Approximate values from a learned model

Compound & Space group & Case & Method & Remark & Result \\
\hline
monoclinic Pd$_7$Se$_2$(001) deposited on cubic ScF$_3$(100) & - & - & ML-r2SCAN+rVV10 with HSE06 band edges & this method failed a lab check & electron barrier 2.56 eV \\
Fe(C$_3$H$_6$O)$_2$(SeCN)$_2$ & #2 & - & ML-r2SCAN+rVV10 & without LO-TO splitting & highest zone-center phonon frequency 3307 cm-1 \\
Mo$_2$CaLi$_2$O$_8$ & #146 & - & ML-r2SCAN+U & - & predicted band gap 4.67 eV \\
CoFeH$_2$O$_4$ & #3 & - & ML-r²SCAN & - & mean electron effective mass 10.8 m_e \\
Sc$_3$Ti/a-ZrO$_2$ & - & - & ML-r²SCAN & a learned potential made the glass & unrelaxed work of separation 5.01 J/m² \\
BaNiC$_2$O$_6$(0001) surface & #166 & from the bulk band edges & ML-r2SCAN+rVV10 & - & ionization energy 4.19 eV \\
MnNa$_2$O$_3$(0 0 1) surface & #14 & - & ML-r²SCAN & - & ionization energy 3.40 eV \\
KAuO2 & Cmcm & (110) surface & ML-r²SCAN & - & surface energy 0.22 J/m2 \\
LaOBr(001) covered by Sn(100) & - & - & ML-r2SCAN+rVV10 with HSE06 band edges & - & electron barrier 1.50 eV \\
interface of β-In$_{0.25}$Al$_{0.75}$GaO$_3$ with β-Ga$_{0.5}$Al$_{1.5}$O$_3$, pseudomorphic on β-Sc$_2$O$_3$(001) & - & - & an ML model of a dielectric-dependent hybrid with spin–orbit coupling & this method failed a lab check & electron barrier from the first layer into the second 0.86 eV \\
BaVO$_6$As & #14 & - & ML-HSE & - & predicted band gap 4.27 eV \\
Re$_2$O$_7$ & #19 & vacancy-mediated O self-diffusion, ion charge: 1, path: the easiest & ML-r2SCAN on a learned potential's paths & - & migration barrier 0.74 eV \\